Estimates, from a fitted model

# ML-estimated Debye temperature [kelvins]; ML-estimated mean atomic volume [Å³]; ML-estimated Young's modulus [GPa]; ML-estimated thermal conductivity k [W m⁻¹ K⁻¹]; ML-estimated formation enthalpy [eV atom⁻¹]
AlSi | 504 18.38 117 23.2 0.00
LuAgAs2 | 239 19.70 101 15.7 -0.73
cubic SrCoRh₂ (Fm-3m) | 226 17.58 109 18.5 -0.15
Li₀.₉Sn₀.₁Se₀.₉₆Te₀.₀₄ | 239 21.7 35.4 1.16 -1.01
YRu₂SiC | 380 14.84 216 16.4 -0.65
CdSiN2 | 556 11.79 236 14.3 -0.72
Re3GeC2 | 375 11.86 345 16.5 0.01
cubic Pr₂Te₂Se₇ (Fd-3m) | 196 27.4 51 1.48 -1.03